Estimated by a model fitted to DFT

We ran ML-estimated r2SCAN+rVV10 on tetragonal tungsten disilicide (001)/orthorhombic Ti9Se2(100) and found that its work of separation (WoS) is 4.45 J m⁻².

When orthorhombic Ta5B6(111)/tetragonal lanthanum oxyfluoride (001) is calculated with ML-estimated r2SCAN+rVV10 (remark: this method failed a lab check: work of separation), the work of separation (WoS) is 1.46 J m⁻².

When cubic LaNi2(100)/orthorhombic Ta5B6(010) is calculated with ML-estimated r2SCAN+rVV10, the work of separation (WoS) is 4.53 J m⁻².

When Pm-3m LiTl(110) on P-6m2 ZrTe(11-20) is calculated with ML-estimated r2SCAN+rVV10, the work of separation (WoS) is 1.1 J m⁻².

When hexagonal technetium(0001)/tetragonal RuIn3(101) is calculated with ML-estimated r2SCAN+rVV10 (remark: this method failed a lab check: work of separation), the work of separation (WoS) is 2.85 J m⁻².

When P21/m TaS3(10-2) on F-43m InSb(100) is calculated with ML-estimated r2SCAN+rVV10 (remark: this method failed a lab check: work of separation), the work of separation (WoS) is 0.39 J m⁻².

We ran ML-estimated r2SCAN+rVV10 on C2221 Y3TaO7(110) on Fm-3m CeO2(111) and found that its work of separation (WoS) is 2.39 J m⁻².

When Pm-3m YAg(100) on P-6m2 WC(10-10) is calculated with ML-estimated r2SCAN+rVV10, the work of separation (WoS) is 4.07 J m⁻².

When tetragonal copper indium diselenide (110)/indium monoselenide (0001) (P-6m2) is calculated with ML-estimated r2SCAN+rVV10, the work of separation (WoS) is 0.18 J m⁻².

When cubic yttrium antimonide (100)/tetragonal Bi2OS2(001) is calculated with ML-estimated r2SCAN+rVV10 (remark: this method failed a lab check: work of separation), the work of separation (WoS) is 0.65 J m⁻².

When rhombohedral Ba3Nb2O8(0001)/orthorhombic copper cadmium germanium sulfide (110) is calculated with ML-estimated r2SCAN+rVV10, the work of separation (WoS) is 0.73 J m⁻².

When orthorhombic lanthanum gallate (100)/tetragonal AlGaAs2(100) [zincblende (110)] is calculated with ML-estimated r2SCAN+rVV10, the work of separation (WoS) is 1.99 J m⁻².